Estimates for ideal, clean interfaces

Formula; Functional; Remark; Work of separation [J m⁻²]
RhSi(100) on Mo5Si3(100); ML-estimated r2SCAN+rVV10; -; 4.12
Cu3Al(021) on ScAl3(100); ML-estimated r2SCAN+rVV10; -; 2.73
P4/mbm Ta3B2(110) on Fm-3m Au(111); ML-estimated r2SCAN+rVV10; -; 4.18
Pm-3m TmMg(110) on P63/mmc Dy(10-10); ML-estimated r2SCAN+rVV10; -; 1.95
I4mm BaSrTi2O6(100) [perovskite (110)] on I-42d ZnGeP2(110); ML-estimated r2SCAN+rVV10; -; 1.02
Rh(100) on PtS(101); ML-estimated r2SCAN+rVV10; this method failed a lab check: work of separation; 2.78
P4/mmm TiAlN2(110) [rock salt (100)] on Pm-3m ScRh3(100); ML-estimated r2SCAN+rVV10; -; 3.1
NbP(101) on ZrSiO4(100); ML-estimated r2SCAN+rVV10; this method failed a lab check: work of separation; 1.44
Nb5Si3(100) on TaON(100); ML-estimated r2SCAN+rVV10; this method failed a lab check: work of separation; 2.26
InTaO4(110) on Sr3BiN(110); ML-estimated r2SCAN+rVV10; -; 1.87
Pm-3m LaCd(110) on Pm-3m Ti3InN(100); ML-estimated r2SCAN+rVV10; -; 2.14
CoAl(110) on TlInS2(0001); ML-estimated r2SCAN+rVV10; this method failed a lab check: work of separation; 0.74
ZrGe(010) on SrGeO3(11-1); ML-estimated r2SCAN+rVV10; this method failed a lab check: work of separation; 1.51
Bi4Se3(0001) on YGa2(10-11); ML-estimated r2SCAN+rVV10; -; 1.18
CrO2(100) on BaS(100); ML-estimated r2SCAN+rVV10; this method failed a lab check: work of separation; 1.13
NdTe(100) on W5Si3(100); ML-estimated r2SCAN+rVV10; -; 1.87